ML estimates (not first-principles results).

When Si0.72B0.11P0.09Al0.08O1.95 glass is calculated with ML-r²SCAN+rVV10 (remark: a learned potential made the glass), the density is 2.2 g/cm³.

When amorphous Ge33As29Te22Se16 is calculated with ML-r²SCAN+rVV10 (remark: a learned potential made the glass), the density is 5.0 g/cm³.

When the (001) face of La2Hf3Ge2As8Pd4 (P-4m2, tetragonal) is calculated with an ML model of the study of adsorption in HSE06+D4 (starting from r²SCAN's structures), the adsorption energy of HCOO by HSE06+D4 is -1.6 eV.

When the (114) face of calcium magnesium sulfide (Ca4MgS5) (I4/mmm, tetragonal) (from the bulk band edges) is calculated with ML-r²SCAN, the ionization energy is 5.1 eV.

We ran ML-r²SCAN on Ta2Au2Al2C (P-3m1) and found that its predicted band gap is 0.0 eV.

When amorphous Ni81Hf19 oxide is calculated with ML-r²SCAN+rVV10 (remark: a learned potential made the glass), the density is 7.0 g/cm³.

We ran ML-r²SCAN with HSE06's shift on Te–Se glass (75 at.% Te and 25 at.% Se) (remark: a learned potential made the glass; this method failed a lab check) and found that its predicted Tauc gap is 0.6 eV.

When NaI (110) (Fm-3m)/Ca3VN3 (010) (Cmcm) is calculated with ML-r²SCAN+rVV10 (remark: this method failed a lab check), the work of separation is 0.6 J/m².

We ran ML-r²SCAN on Ta0.61Y0.33Ti0.06O2.14 glass (remark: a learned potential made the glass) and found that its predicted gap with tail states is 3.6 eV.

When Li2LaMnN4 (Pmn21) is calculated with ML-r²SCAN, the predicted band gap is 1.0 eV.

We ran ML-vdW-DF-cx on tantalum sulfide (Ta2S3) (C2/m, monoclinic) and found that its formation energy is -1.1 eV per atom.

We ran ML-r²SCAN with HSE06's shift on silicon boron zinc oxynitride glass (B/(Si+B+Zn) = 0.14, Zn/(Si+B+Zn) = 0.1, N/(N+O) = 0.59) (remark: a learned potential made the glass; this method failed a lab check) and found that its predicted Tauc gap is 4.6 eV.

We ran ML-r²SCAN on the (311) face of yttrium magnesium telluride (Y2MgTe4) (Fd-3m, cubic) (from the bulk band edges) and found that its ionization energy is 5.6 eV.

We ran ML-r²SCAN+rVV10 on a bilayer of MnCr2Te4 (remark: this method failed a lab check) and found that its work of separation is 0.37 J/m².

When CuN2O6 (Cmc21, orthorhombic) (T/K = 300) is calculated with ML-r²SCAN+U, the isotopically pure lattice thermal conductivity is 1.5 W/(m K).

When La2Y5Sb5Rh12 (P3m1, trigonal) is calculated with ML-r²SCAN, the bulk modulus is 128 GPa.

We ran ML-r²SCAN on Be in Ni at 900 K and found that its free energy of segregation to grain boundaries is -0.4 eV.

When AgIn4Bi intermetallic (C2/m, monoclinic) is calculated with ML-r²SCAN, the formation energy is 0.0 eV per atom.

We ran ML-r²SCAN on neutral Vac_{Mg} in AgMgRhIn3 intermetallic (Pmma, orthorhombic) (magnesium-rich environment) and found that its formation energy is 1.1 eV.

We ran ML-r²SCAN on yttrium scandium telluride (Y2Sc4Te9) (P-3c1, trigonal) and found that its formation energy is -1.5 eV per atom.

When Mg3LuCaLiN4 (P1, triclinic) (T/K = 300) is calculated with ML-r²SCAN, the isotopically pure lattice thermal conductivity is 6 W/(m K).

We ran ML-r²SCAN with HSE06 band edges on Cr_{Ba} in CaBaGeO4 (Pnma, orthorhombic) (remark: further charges may be stable) and found that its transition level above valence band (+1/0) is 2.8 eV.

We ran ML-r²SCAN+rVV10 on the (110) surface of Ca9Ce2RuN6 (C2/c) and found that its work function is 2.7 eV.

When Al5Li2CsTe3P4 (P-1, triclinic) is calculated with ML-HSE, the predicted band gap is 2.3 eV.

When a neutral O vacancy in NiGeTeO6 (P312) (O-rich) is calculated with ML-r²SCAN+U, the formation energy is 3.1 eV.

We ran ML-r²SCAN with HSE06 band edges on Se_{Na} in sodium aluminum selenide (NaAlSe2) (I4/mcm, tetragonal) (remark: further charges may be stable) and found that its transition level above valence band (0/-1) is 1.2 eV.

When S on Cl's site in Na6CdCl8 (Fm-3m) is calculated with ML-r²SCAN with HSE06 band edges (remark: further charges may be stable), the transition level above valence band (+1/0) is 1.7 eV.

We ran ML-HSE on lanthanum silicon tantalum oxynitride glass (Si/(La+Si+Ta) = 0.4, Ta/(La+Si+Ta) = 0.07, N/(N+O) = 0.22) (remark: a learned potential made the glass) and found that its predicted gap with tail states is 4.3 eV.

We ran ML-r²SCAN with HSE06's shift on Ti0.71La0.24Al0.05O1.855 glass (remark: a learned potential made the glass; this method failed a lab check) and found that its predicted Tauc gap is 4.2 eV.

We ran ML-r²SCAN on Ge0.6Li0.29Bi0.11O1.51 glass (remark: a learned potential made the glass) and found that its static dielectric constant is 10.

We ran ML-r²SCAN on Ag2Cu2MgCa4Sr (P4/mbm, tetragonal) and found that its plasma frequency is 3.9 eV.

When Mg2Zn2In4H5Ir3 (P-1, triclinic) is calculated with ML-r²SCAN+rVV10 (remark: without LO-TO splitting), the highest zone-center phonon is 1576 cm⁻¹.